Calculated results with some random noise added

One Si atom in an interstitial position paired with In substituting for Si at nearest-neighbour distance in diamond cubic Si (Fd-3m) was studied in approximate HSE06, where its binding energy with the Fermi level at mid-gap equals 1.35 eV.
Within approximate HSE06, a single Mg atom replacing Hf next to substitutional Mg on the Hf site in polar orthorhombic HfO2 (remark: Mg_Hf–Mg_Hf(-4) may not be converged) is found to have a binding energy for E_F pinned at the conduction band's bottom of -0.65 eV.
The Ca_Al-F_O complex in α-Al2O3 was studied in approximate HSE06, where its complex binding energy for total charge +2 equals 0.04 eV.
As on Si's site next to Be on Si's site in 4H-SiC (P63mc) was studied in approximate HSE06, where its (0/-1) level measured from the valence band maximum equals 1.02 eV.
An O interstitial in cubic Y2O3 was studied in approximate HSE06, where its (0/-2) level measured from the valence band maximum equals 2.03 eV.
The nearest-neighbour pair of a single P atom replacing Si and one Mg atom in place of a host Si atom in β-Si3N4 was studied in approximate HSE06, where its binding energy when E_F lies at mid-gap equals 1.41 eV.
F substituting for O paired with a F_i interstitial in α-quartz SiO2 was studied in approximate HSE06 (remark: the host may rearrange around F_O(0); F_i can rearrange into a lower defect), where its binding energy for all-neutral constituents equals 6.31 eV.
N at an O site beside N at an O site in rutile GeO2 was studied in approximate HSE06 (remark: the host may rearrange around N_O–N_O(+4)), where its E_C − ε(+4/+3) equals 2.98 eV.
C on O's site next to F on O's site in HfZrO4 (Pc) (an ordered alloy) was studied in approximate HSE06, where its charge-conserving binding energy for C_O(-2) + F_O(0) → C_O–F_O(-2) equals 0.82 eV.
Within approximate HSE06, a complex of one B atom in place of a host Ga atom and Fe on the Ga sublattice at nearest-neighbour separation in wurtzite GaN (P63mc) is found to have a position of the 0/-1 level above the VBM of 2.15 eV.
Fe on Ga's site next to N on O's site in β-Ga2O3 was studied in approximate HSE06, where its transition level above valence band (0/-1) equals 2.92 eV.
Within approximate HSE06, the Ca_Al-Si_Al complex in wurtzite AlN is found to have a neutral binding energy of 5.35 eV.
Within approximate HSE06, a nearest-neighbor pair of an Y_Zr substitution and a Ge_Zr substitution in monoclinic ZrO2 is found to have a ε(-1/-3) above the valence band maximum of 3.78 eV.
Within approximate HSE06, the Mg_In-Se_P complex in zinc-blende InP is found to have a binding energy with pair and constituents neutral of 1.79 eV.
Within approximate HSE06, a nearest-neighbor pair of Si at a B site and a Mg atom occupying a B site in h-BN (P63/mmc) is found to have a transition level above valence band (+2/+1) of 0.8 eV.
Within approximate HSE06, Ga on Ge's site next to P on Ge's site in diamond-cubic Ge (Fd-3m) is found to have a stabilization energy of the pair in Ga_Ge(-1) + P_Ge(+1) → Ga_Ge–P_Ge(0) of 0.39 eV.
The Cl_S-Nb_W complex in 2H-WS2 was studied in approximate HSE06, where its complex binding energy with E_F at the conduction band's bottom equals 0.25 eV.
The Cl_O-N_O complex in Cu2O (Pn-3m) was studied in approximate HSE06 (remark: Cl_O–N_O can rearrange into a lower defect), where its binding energy evaluated at the valence band's top equals 0.33 eV.
In on the Sn sublattice and H at an interstitial site on neighbouring sites in rutile SnO2 was studied in approximate HSE06, where its binding energy for all-neutral constituents equals 2.27 eV.